Output of a DFT surrogate for possibly hypothetical materials.

amorphous Ge28As11Te49Se12 by ML-r²SCAN+D3 (remark: a learned potential made the glass) -> estimated energy gap excluding band tails 1.0 eV
a-Te<sub>0.8</sub>Al<sub>0.11</sub>B<sub>0.09</sub>O<sub>1.9</sub> by ML-r²SCAN with HSE06's shift (remark: a learned potential made the glass; this method failed a lab check) -> estimated band gap energy by the Tauc method 3.6 eV
intermetallic Y<sub>5</sub>Zn<sub>2</sub>Ga [I4/mcm] by ML-r2SCAN -> room-temperature resistivity 142 μΩ-cm
a-Hf<sub>0.56</sub>Si<sub>0.24</sub>Ti<sub>0.15</sub>Al<sub>0.05</sub>O<sub>1.975</sub> by ML-r²SCAN+rVV10 (remark: a learned potential made the glass) -> elastic modulus 119 GPa
BeInAlSiN4 [Pc], (010) surface by ML-r2SCAN -> specific surface energy 1.9 J m-2
Cu2HgGeS4 [Pmn21], Al on Ge's site by ML-r²SCAN with HSE06 band edges (remark: further charges may be stable) -> (0/−1) acceptor level above the valence band 0.0 eV
Sc<sub>6</sub>Nb<sub>2</sub>C<sub>7</sub> (scandium niobium carbide) [Fm-3m] by ML-r2SCAN -> K<sub>0</sub> 179 GPa
Mn2Be [I4/mmm] by ML-PBEsol -> room-temperature resistivity 35 μΩ-cm
SrYAgS3 [Cmcm], neutral Y vacancy, Y-rich by ML-r²SCAN+rVV10 -> formation enthalpy 8.7 eV
BaMgF<sub>6</sub> (barium magnesium fluoride) [C2/m] by ML-HSE06 -> estimated electronic band gap 3.0 eV
InAs/InAs<sub>0.8125</sub>P<sub>0.1875</sub>, strained to ZnS<sub>0.375</sub>Te<sub>0.625</sub> (110) by ML-HSE06 + spin-orbit coupling (remark: this method failed a lab check) -> conduction band offset (InAs<sub>0.8125</sub>P<sub>0.1875</sub> relative to InAs) 0.1 eV
MnMgSi<sub>2</sub>O<sub>6</sub> [C2/c] by ML-r2SCAN -> estimated electronic band gap 3.0 eV
ordered Cd<sub>0.25</sub>Hg<sub>0.75</sub>Te [P-43m] by ML-r²SCAN+rVV10 (remark: without LO-TO splitting) -> top zone-centre optical mode 144 cm-1
a-Zn<sub>0.5</sub>Pr<sub>0.5</sub>O<sub>1.71</sub>N<sub>0.19</sub> gate dielectric on GaN by ML-r²SCAN with hybrid band edges (remark: a learned potential made the glass; this method failed a lab check; 4f levels left out) -> electron barrier height 1.0 eV
CsLiInTeSe3 [Pnma] by ML-r2SCAN -> electronic contribution to the dielectric constant from r2SCAN 6.0
Sc<sub>3</sub>Pt<sub>4</sub>Si<sub>4</sub> (scandium platinum silicide) [Immm], (1 0 0) surface plane by ML-r2SCAN -> work function Φ 4.3 eV
SmAs3O9 [C2/c] by ML-r²SCAN+U -> shear elastic modulus 31 GPa
Zr<sub>3</sub>GeO<sub>8</sub> [Pmmn] by ML-r2SCAN -> electronic contribution to the dielectric constant from r2SCAN 4.8
RbPrSe<sub>4</sub> (rubidium praseodymium selenide) [I4/mcm] by ML-HSEsol -> formation energy from the elements -1.4 eV per atom
Ga<sub>4</sub>GeSb<sub>2</sub>Se [I-42m] by ML-r2SCAN (remark: without LO-TO splitting) -> top zone-centre optical mode 265 cm-1
intermetallic SrCa<sub>2</sub>Cu<sub>2</sub> [P4/mbm] by ML-r2SCAN -> estimated electronic band gap 0.0 eV
ScGaCO [R-3m] by ML-r²SCAN+rVV10, averaged at 300 K -> average hole effective mass 0.5 m0
Pd<sub>3</sub>Sn (100) [Pm-3m]/CaBr<sub>2</sub> (110) [Pnnm] by ML-r²SCAN+rVV10 with HSE06 band edges (remark: this method failed a lab check) -> barrier height Φ<sub>Bn</sub> 2.8 eV
GaSe (0001) [P-6m2]/InVO<sub>4</sub> (001) [Cmcm] interface by ML-r²SCAN+rVV10 (remark: this method failed a lab check) -> work of separation per unit area 0.4 J m-2
BaFe<sub>8</sub>As<sub>4</sub> (barium iron arsenide) [I4/m], (0 0 1) surface plane by ML-BEEF-vdW, on RPBE's structures -> ΔE_OOH* (BEEF-vdW) 2.4 eV
NiRh5Pt2 [I-42d] by ML-r2SCAN -> shear elastic modulus 126 GPa
K<sub>2</sub>HgSnS<sub>4</sub> (potassium mercury tin sulfide) [I-42m], (1 0 3) surface plane by ML-r2SCAN -> valence band maximum below the vacuum level 4.9 eV
Y<sub>5</sub>Bi<sub>2</sub>Te (yttrium bismuth telluride) [I4/mcm] by ML-r2SCAN -> formation energy from the elements -0.9 eV per atom
W, dilute-limit Bi incorporation by ML-r2SCAN -> dissolution energy from the elemental solute 4.0 eV
Mn<sub>2</sub>CrTeS<sub>2</sub> [Ibam] by ML-r2SCAN -> estimated electronic band gap 0.9 eV
a-Si<sub>0.44</sub>Al<sub>0.31</sub>Sc<sub>0.25</sub>O<sub>1.72</sub> by ML-r2SCAN (remark: a learned potential made the glass) -> ΔE<sub>f</sub> -3.2 eV per atom
Pb (001)/Si-terminated RuSi (111) interface by ML-r²SCAN+rVV10 (remark: this method failed a lab check) -> interface separation energy 1.5 J m-2